crystal, space group, functional, result
Sc8AsP3Se4, R-3m, ML-r2SCAN, plasma energy 4.1 eV
ZnNb₁₄Al, "P4/mmm, #123", ML-r2SCAN, plasma energy 4.9 eV
Mg₂₁Zn₂₄In₈Sn₃, "Imm2, #44", "ML-r2SCAN, from the Fermi surface", directionally averaged Drude plasma energy 4.5 eV
In₅Bi₂Te, "Fmm2, #42", ML-r2SCAN, plasma energy 4.8 eV
LiV₁₅C₈, "Cm, #8", ML-r2SCAN, plasma energy 2.2 eV
Zr₂NbIr, "Fm-3m, #225", ML-r2SCAN, plasma energy 5.6 eV
ScZn2Sn2Pt15, R-3m, ML-r2SCAN, plasma energy 3.4 eV
Zr₆MnAl₇Cu₅Pd₄, "P-1, #2", ML-r2SCAN, plasma energy 2.0 eV
Hf₂PtZn₂, "P4/mbm, #127", ML-r2SCAN, plasma energy 3.2 eV
Rb₂Hf₃S₆, "C2/m, #12", "ML-r2SCAN, from the Fermi surface", directionally averaged Drude plasma energy 3.0 eV
Zr3Ga5, Cmcm, ML-r2SCAN, plasma energy 3.1 eV
LiMgInFe, "P3m1, #156", ML-r2SCAN, plasma energy 3.5 eV
TiNbPt₂, "Cmmm, #65", ML-r2SCAN, plasma energy 5.7 eV
LaSmAu₆C₆, "Pmmn, #59", ML-r2SCAN, plasma energy 3.8 eV
Y₃Bi₂S, "P-3m1, #164", "ML-r2SCAN, from the Fermi surface", directionally averaged Drude plasma energy 3.2 eV
Ca6Mn3SiNi9Ge3, P1, ML-r2SCAN, plasma energy 1.9 eV
Ti₄GeC₃ MAX phase, -, ML-r2SCAN, plasma energy 3.9 eV
CaNi₄, "I4/mmm, #139", ML-r2SCAN, plasma energy 4.1 eV
LaGe₂Au₃, "P4/mmm, #123", ML-r2SCAN, plasma energy 5.0 eV
VTiN, "Cm, #8", ML-r2SCAN, plasma energy 3.1 eV
La₆Co₂C, "Pmn2₁, #31", ML-r2SCAN, plasma energy 1.6 eV
SrIr2In3, Cmcm, ML-r2SCAN, plasma energy 3.4 eV
Ca₂CdTcO₆, "P2₁/c, #14", ML-r2SCAN, plasma energy 0.3 eV
La₆Co₂P, "C2/m, #12", ML-r2SCAN+rVV10, plasma energy 2.3 eV